Estimates for ideal, clean interfaces

When TaN(10-11) (P-6m2) on top of CrO2(100) is calculated with ML-r2SCAN+rVV10, the interfacial work of separation is 3.9 J/m².
We ran ML-r2SCAN+rVV10 on P63/mmc TiSe(10-10) on I4/mmm NbGa3(112) and found that its interfacial work of separation is 1.5 J/m².
When MoP2(010) on top of V2C(010) is calculated with ML-r2SCAN+rVV10, the interfacial work of separation is 3 J/m².
We ran ML-r2SCAN+rVV10 on the Ce(111)/AlPO4(10−12) (berlinite type) interface (remark: this method failed a lab check: a work of adhesion's change between two substrates) and found that its interfacial work of separation is 1.7 J/m².
When Li(110) on top of Sr3GeO(001) is calculated with ML-r2SCAN+rVV10 (remark: this method failed a lab check: work of separation), the interfacial work of separation is 0.7 J/m².
We ran ML-r2SCAN+rVV10 on Pm-3m PrCd(100) on I41/amd ThCl4(001) (remark: this method failed a lab check: work of separation) and found that its interfacial work of separation is 1.2 J/m².
We ran ML-r2SCAN+rVV10 on Pm-3m ScPt3(100) on R-3m NaYS2(0001) (remark: this method failed a lab check: work of separation) and found that its interfacial work of separation is 0.5 J/m².
When Ti8C5(01-12) on top of NbGe2(0001) is calculated with ML-r2SCAN+rVV10, the interfacial work of separation is 3.1 J/m².
When Ba2ZnBi2(110) on top of SrF2(111) is calculated with ML-r2SCAN+rVV10, the interfacial work of separation is 0.2 J/m².
We ran ML-r2SCAN+rVV10 on ScPd3(100) on top of LaYO3(100) (remark: this method failed a lab check: work of separation) and found that its interfacial work of separation is 1.8 J/m².
When CoSn(10-10) on top of Sc2C(0001) is calculated with ML-r2SCAN+rVV10, the interfacial work of separation is 2.9 J/m².
When Pnma NiGe(001) on I4/mmm SrGa4(103) is calculated with ML-r2SCAN+rVV10, the interfacial work of separation is 1.8 J/m².